Output of a DFT surrogate for known or invented materials.

[ML-r²SCAN] orthorhombic GaGd3O6 (Cmc21): mean lattice thermal conductivity with one isotope of each element at 300 K by the Boltzmann equation in r2SCAN = 5.2 W/(m K)
[ML-r²SCAN+rVV10] rhombohedral In3S6Sc (R-3): hole mass = 1.42 m_e